According to ML-r2SCAN, ZnIn2Fe18HgPd2 [P4mm] has an interband ε2 (1 eV) of 35.4.